formula  space group  theory  elastic modulus c44 [GPa]
CP2Y6  No. 225  ML-r2SCAN meta-GGA  44.3
H3O8Rb2SeV  No. 7  ML-r2SCAN meta-GGA  14.6